Estimated by a model fitted to DFT

surrogate r2SCAN+rVV10 gives TiSi2(021) [Cmcm]/Dy(0001) [P63/mmc] an ideal work of separation (W_sep) of 3.16 J m-2.
surrogate r2SCAN+rVV10 predicts that Fd-3m ScNi2(110) on Fm-3m Pt(110) has an ideal work of separation (W_sep) of 5.59 J m-2.
surrogate r2SCAN+rVV10 predicts that Fdd2 PtF4(100) on Fd-3m Ge(100) has an ideal work of separation (W_sep) of 2.29 J m-2.
surrogate r2SCAN+rVV10 predicts that WP2(010) [Cmc21]/Sn(100) [I41/amd] has an ideal work of separation (W_sep) of 1.16 J m-2.
surrogate r2SCAN+rVV10 predicts that Ru(0001) [P63/mmc]/Fe(111) [Im-3m] has an ideal work of separation (W_sep) of 4.42 J m-2.
surrogate r2SCAN+rVV10 gives P63/mmc Ru(10-11) on P63/mmc AuSn(0001) an ideal work of separation (W_sep) of 3.21 J m-2.
surrogate r2SCAN+rVV10 predicts that YPt3(111) [Pm-3m]/ZrB12(111) [Fm-3m] has an ideal work of separation (W_sep) of 3.96 J m-2.
surrogate r2SCAN+rVV10 predicts that HgPo(110) [Fm-3m]/InN(11-20) [P63mc] (remark: this method failed a lab check: work of separation) has an ideal work of separation (W_sep) of 1.21 J m-2.